Mo (110)/ReB<sub>2</sub> (11−20) | ML-r²SCAN+rVV10 (remark: this method failed a lab check) | interfacial cleavage energy 5.67 J/m2